TmHf6Zn10GaPt9 (space group P6_3/mcm) was studied in ML-r2SCAN (remark: 4f levels left out), where its predicted band gap equals 0.00 eV.

C12H26S2 (space group R3m) was studied in ML-HSE06, where its electronic dielectric constant equals 2.50.

Within ML-r2SCAN+rVV10, As2TeS2 (1 0 0) (space group C2/m) (from the bulk band edges) is found to have an E_vac − E_VBM of 5.21 eV.

Within ML-HSE06, the N(P) defect in GaP (space group P6_3mc) (remark: further charges may be stable) is found to have a transition level ε(+/0) measured from the VBM of 0.01 eV.

Within ML-HSE06, In2GaN3 (1 0 0) (space group Cmc2_1) (from the bulk band edges) is found to have an E_vac − E_VBM of 5.82 eV.

tetragonal Y2BiO2(101) grown on body-centered cubic Nb(110) was studied in ML-r2SCAN+rVV10 (remark: this method failed a lab check), where its work of separation equals 2.02 J/m^2.

Within ML-r2SCAN+rVV10, Cu3Au(111) on top of FeSi-type RhSi(110) (remark: this method failed a lab check) is found to have a work of separation of 2.72 J/m^2.

The (100) surface of CaMg(O2)2 (space group P21/c) was studied in ML-r2SCAN+rVV10, where its surface energy equals 0.87 J/m^2.